# ML estimates for known or invented materials (not simulated directly)

Q: What does ML-r²SCAN+rVV10 on a learned potential's paths give for diffusion of interstitial Na in Na8RbK7P48 [P4/n] (ion charge: 3, path: the easiest)?
A: The activation energy for migration is 0.46 eV.

Q: What does ML-r²SCAN on a learned potential's paths give for Se vacancy (V_Se) diffusion in Sn3GeTe2Se6 [P4_2/mnm] (ion charge: -2, path: the easiest)?
A: The activation energy for migration is 0.88 eV.

Q: What does ML-r²SCAN+rVV10 on a learned potential's paths give for Cs migration by the vacancy mechanism in Cs2ZnGeO4 [I-4] (path: the easiest)?
A: The activation energy for migration is 0.57 eV.

Task: estimate the ML-r²SCAN on a learned potential's paths result for diffusion of interstitial K in YKHP3O10 [P-1] (ion charge: 2, path: the easiest).
Answer: activation energy for migration 0.70 eV

Q: What does ML-r²SCAN on a learned potential's paths give for Pd vacancy (V_Pd) diffusion in Pd2Mn [Pnma] (path: the easiest)?
A: The activation energy for migration is 1.00 eV.

Q: What does ML-r²SCAN on a learned potential's paths give for Zn vacancy (V_Zn) diffusion in Al7Zn6Po16 [I-43d] (path: the easiest)?
A: The activation energy for migration is 1.11 eV.

Q: What does ML-HSE06 on a learned potential's paths give for Dy vacancy (V_Dy) diffusion in Dy2SrO4 [Fd-3m] (ion charge: 2, path: the easiest)?
A: The activation energy for migration is 2.12 eV.

Q: What does ML-HSE06 on a learned potential's paths give for Gd migration by the vacancy mechanism in Gd2OSe2 [P4/nmm] (charge: 3, path: the easiest)?
A: The activation energy for migration is 1.71 eV.

Task: estimate the ML-HSE06 on a learned potential's paths result for S migration by the vacancy mechanism in Li3Y3SnS8 [R-3m] (charge: -2, path: the easiest).
Answer: activation energy for migration 0.99 eV

Q: What does ML-r²SCAN on a learned potential's paths give for O vacancy (V_O) diffusion in BaAs2O6 [Pbam] (ion charge: -2, path: the easiest)?
A: The activation energy for migration is 0.69 eV.

Q: What does ML-r²SCAN on a learned potential's paths give for Ag vacancy (V_Ag) diffusion in Ag3PSe4 [I-42m] (ion charge: 1, path: the easiest)?
A: The activation energy for migration is 0.27 eV.

Q: What does ML-HSE06 on a learned potential's paths give for Si migration by the vacancy mechanism in KScSiS4 [P21] (charge: 1, path: the easiest)?
A: The activation energy for migration is 1.13 eV.